Estimates, from a fitted model

Columns: ML-estimated elastic constant C12 [GPa]; ML-estimated θ_D [kelvin]; ML-estimated bulk modulus B [gigapascals]; ML-estimated volume per atom [Å³]; ML-estimated thermal conductivity [W/(m K)]
Fe0.752Ni0.188O: 125 475 164 9.90 5.8
PRhS₀.₆O₃.₄: 65 396 66 13.16 8.3
rubidium zirconium zinc bromide Rb₂ZrZnBr₈: 10.2 134 12.6 33.4 0.443
platinum arsenide Pt₂As: 179 198 198 15.91 14.5
S₈W₂Zr: 24.5 210 24.6 25.7 2.29
cadmium germanide Cd₂Ge: 38.1 231 59 22.7 12.1
N1.85B0.15: 4.89 220 8.1 15.02 2.87
Ca3Ge2MgO8: 68 509 103 13.07 3.11
Li₂Co₃Ir intermetallic: 97 337 134 12.55 25.4
Fe₀.₂₃Ni₀.₇₇ intermetallic: 151 457 183 11.14 126
scandium zirconium fluoride Sc₀.₇₇Zr₀.₂₃F₃.₄: 36.1 466 73 14.20 4.52
platinum iodide PtI: 32.6 128 34.9 26.6 15.9
EuPd intermetallic: 38.3 173 57 24.8 17.1
Cu0.98Au0.02 (Fm-3m): 123 336 142 11.87 335
tungsten phosphide W₃P₇: 104 549 221 14.73 17.1
potassium copper silver fluoride K₄Cu₂Ag₃F₁₁: 36.0 251 45.6 15.60 1.08
HfMo₂S₈: 24.2 229 26.8 23.1 1.95
SrFeSn₂ intermetallic: 29.0 226 53 24.9 2.42
KNaS₅TaY: 24.1 236 34.2 24.8 1.11
magnesium antimonide Mg₂Sb: 31.5 261 39.2 25.0 5.2
zirconium tantalum carbide Zr₀.₉₅Ta₀.₀₅C₀.₉₁: 101 680 224 13.26 29.5
Rb2SBr6: 11.9 140 15.7 31.7 0.65
Al₆Ge₂O₂₅Ti₆: 143 695 175 10.71 3.23
TaAl₂ intermetallic: 92 417 152 16.05 22.4